Compound	Space group	Case	Theory	Remark	Result
Ca0.5Ba0.5HfO3/SrSn0.5Zr0.5O3 heterojunction on LaInO3(001)	-	-	an ML model of a dielectric-dependent hybrid + SOC	this method failed a lab check	CBM of SrZr0.5Sn0.5O3 relative to Ba0.5Ca0.5HfO3 0.49 eV
orthorhombic silver gallium selenide	-	Ag-on-Ga antisite, at the defect's most favorable μ limit	ML-r2SCAN with HSE06 band edges	further charges may be stable	formation energy with the Fermi level at midgap 0.92 eV
non-crystalline S12Se64Si24	-	-	ML-r2SCAN	a learned potential made the glass	ε(0) 5.78
Ag2S3SnSrTe	P4/n, #85	-	ML-r2SCAN+rVV10	without LO-TO splitting	ω_max(Γ) 346 cm⁻¹
AsIr7La8Sb8	Pnma, #62	single Sb ↔ La site swap, charge: 0	ML-r2SCAN	-	formation energy of a close antisite pair 2.73 eV
C3In2Ti4	P-3m1, #164	(10-10) face	ML-RPBE	-	H adsorption energy (RPBE) -0.51 eV
GeIn2Te4	I4, #79	temperature: 300	ML-r2SCAN	-	directionally averaged lattice thermal conductivity κl at 300 K for a monoisotopic composition (Peierls–Boltzmann equation, r2SCAN) 0.64 W/mK
F27O5P2V3	P21/c, #14	-	ML-r2SCAN+rVV10	-	effective mass of electrons 48 m_e
silica	P-62c, #190	(10-10) face	ML-r2SCAN+U	-	IP 7.63 eV
amorphous Si65Ba26Fe9 oxide	-	-	ML-r2SCAN with HSE06's shift	a learned potential made the glass; this method failed a lab check	predicted Tauc-plot optical bandgap 5.08 eV
CaGeO2	I-4m2, #119	O vacancy defect	ML-HSE06	further charges may be stable	charge-state transition level (+/0) referenced to the VBM 0.85 eV
monoclinic Bi2O3(010)/orthorhombic Rb2PtS2(011) heterojunction	-	-	ML-r2SCAN+rVV10 with HSE06 band edges	-	VBM of Bi2O3 relative to Rb2PtS2 -1.43 eV
Au4IrMgZr2	P1, #1	-	ML-r2SCAN	-	E_f -0.61 eV per atom
Ti2BiO	Immm	-	ML-r2SCAN	-	compression modulus 66 GPa
monolayer MoS2 on graphite	-	-	ML-r2SCAN+rVV10	-	ideal work of separation (unrelaxed) 0.34 J/m2
GaAs0.25Sb0.75/ZnSe on GaAs(001)	-	-	ML-HSE06 + SOC	this method failed a lab check	VBM of GaAs0.25Sb0.75 relative to ZnSe 1.82 eV